CsHf4O7N (Cm) by ML-GW (G₀W₀@r2SCAN) → estimated VBM–CBM gap 5.80 eV
BiTe2 (Ama2) by ML-r2SCAN+D4 → isotropic average of the lattice thermal conductivity tensor at 300 K without isotopic disorder (phonon Boltzmann equation, r2SCAN meta-GGA) 0.78 W/m-K
ScNi5 (Cmmm) by ML-r2SCAN → shear modulus μ 82 GPa
La3Sc2Co15Si8Ge6 (Cm) by ML-r2SCAN → Drude plasma frequency 2.26 eV
film of rhombohedral Sr2NBr (10-11) on cubic MgAl2O4 (100) by ML-r2SCAN+rVV10 with HSE06 band edges → valence band offset ΔE_v (positive if lower in MgAl2O4) 3.80 eV
Ce4WO10 (I4/m), calculated at 300 K by ML-r2SCAN+U → κ_L (isotopically pure) 7.1 W/m-K
amorphous Sn35Zr25Te24Zn16 oxide by ML-r2SCAN (remark: a learned potential made the glass) → static dielectric constant 16.6
AuZn on Si(001) by ML-r2SCAN → specific interface energy γ_i 0.78 J/m²